Rough figures, taken from calculations and perturbed at random

monoclinic Ga2O3, Li_Ga-Li_Ga complex
functional: approximate HSE06
remark: the host may rearrange around Li_Ga–Li_Ga(+1)
binding energy (positive if they attract) (Li_Ga(0) + Li_Ga(+1) → Li_Ga–Li_Ga(+1)): 2.21 eV

rutile TiO2, complex of an Al_Ti substitution and niobium replacing a titanium atom
functional: approximate HSE06
remark: sensitive to the host's soft mode
binding energy of the complex formed via Al_Ti(-1) + Nb_Ti(0) → Al_Ti–Nb_Ti(-1): 0.08 eV

α-quartz SiO2, tin in place of one silicon atom next to an extra, interstitial oxygen atom
functional: approximate HSE06
energy gain upon Sn_Si(0) + O_i(0) → Sn_Si–O_i(0): 0.16 eV

wurtzite GaN (space group P63mc), nearest-neighbor pair of a nitrogen interstitial and substitutional indium on the gallium sublattice
functional: approximate HSE06
binding energy in the neutral charge state: -0.11 eV